Estimated by a model fitted to DFT

* silicon, Sb on Si's site next to interstitial Fe: surrogate HSE06 (remark: shallow levels aren't counted) ε(+2/+1) − E_V 0.34 eV
* wurtzite AlN, W substituting for Al beside Ta in place of one Al atom: estimated HSE06 (remark: shallow levels aren't counted) E(+4/+3) − E_VBM 1.43 eV
* cubic Y2O3 in Ia-3, Sr_Y substitutional defect and an extra Co atom between lattice sites side by side: ML-estimated HSE06 (remark: shallow levels aren't counted) ε(+1/0) referenced to the valence band edge 2.7 eV
* alpha-Al2O3 in R-3c, vacancy of O next to interstitial Cu: ML-HSE06 (remark: shallow levels aren't counted) +2/+1 thermodynamic level (from VBM) 3.01 eV
* BN in F-43m, C_N-P_B pair: surrogate HSE06 (remark: shallow levels aren't counted) +1/-1 charge-state transition energy above the VBM 5.23 eV
* HfZrO4 in Pc, In occupying one Zr site paired with substitutional Ga on the Zr site at nearest-neighbour distance, an ordered alloy: ML-HSE06 (remark: shallow levels aren't counted) location of ε(+1/0) above the valence band edge 0.59 eV
* InGaZnO4 in P2/m, first-neighbour pair formed by P substituting for Ga and interstitial N, an ordered alloy: estimated HSE06 (remark: shallow levels aren't counted) thermodynamic charge transition level (+3/+2) from the valence band 0.92 eV
* monoclinic HfO2, complex of N replacing an O atom and a vacancy on the O site: ML-HSE06 (remark: shallow levels aren't counted) transition level above valence band (-1/-2) 5.57 eV
* m-ZrO2, Hf_Zr-Cu_i complex: surrogate HSE06 (remark: shallow levels aren't counted) ε(+1/-1) − E_V 4.58 eV
* zinc-blende GaP, B on Ga's site next to interstitial Cu: ML-HSE06 (remark: shallow levels aren't counted) location of ε(+1/-1) above the valence band edge 1.8 eV
* rock-salt MgO, 1NN complex of Al on the Mg sublattice with Li at an interstitial site: ML-estimated HSE06 (remark: shallow levels aren't counted) +2/0 charge-state transition energy above the VBM 6.33 eV
* wurtzite ZnO, complex of the V_O defect and the As_Zn substitutional defect at nearest-neighbour separation: surrogate HSE06 (remark: shallow levels aren't counted) +3/+2 level, VBM-referenced 1.21 eV
* 4H-SiC in P63mc, Cl on C's site next to Se on C's site: surrogate HSE06 (remark: shallow levels aren't counted) location of ε(+5/+4) above the valence band edge 1.06 eV
* beta-Si3N4, Ge_Si-P_Si complex: surrogate HSE06 (remark: shallow levels aren't counted) ε(+1/-1) referenced to the valence band edge 3.9 eV
* zinc-blende GaAs in F-43m, complex of silver replacing a gallium atom and a fluorine interstitial: ML-estimated HSE06 (remark: shallow levels aren't counted) (+1/0) level measured from the valence band maximum 0.01 eV
* alpha-quartz SiO2 in P3221, F_i defect adjacent to a single Li interstitial: ML-estimated HSE06 (remark: shallow levels aren't counted) position of the +1/0 level above the VBM 0.77 eV
* alpha-quartz GeO2, Zr_Ge-Cu_i complex: ML-estimated HSE06 (remark: shallow levels aren't counted) ε(+1/-1) referenced to the valence band edge 4.48 eV
* zircon-type HfSiO4, single C interstitial and Al occupying one Hf site side by side: surrogate HSE06 (remark: shallow levels aren't counted) energy of the +1/0 transition above the valence band top 3.69 eV
* SiGe, ordered as zinc blende (the real alloy is random), nearest-neighbor pair of C on the Si site and Bi on the Ge site: ML-HSE06 (remark: shallow levels aren't counted) thermodynamic charge transition level (+1/0) from the valence band 0.85 eV
* bulk 2H-MoS2, vacancy on the S sublattice and a single Zr atom replacing Mo side by side: ML-HSE06 (remark: shallow levels aren't counted) transition level above valence band (-1/-2) 0.25 eV
* hexagonal La2O3 in P-3m1, Cd on La's site next to Si on O's site: ML-HSE06 (remark: shallow levels aren't counted) transition level above valence band (+5/+3) 2.27 eV
* wurtzite GaN, zinc replacing a gallium atom next to an extra, interstitial oxygen atom: estimated HSE06 (remark: shallow levels aren't counted) location of ε(-1/-3) above the valence band edge 3.16 eV
* bixbyite Sc2O3, Ta_Sc substitutional defect in the first coordination shell of an extra Be atom between lattice sites: ML-estimated HSE06 (remark: shallow levels aren't counted) transition level for -1/-2 relative to the VBM 5.41 eV
* 2H-WS2, Al_W-As_S pair: estimated HSE06 (remark: shallow levels aren't counted) energy of the -2/-3 transition above the valence band top 1.08 eV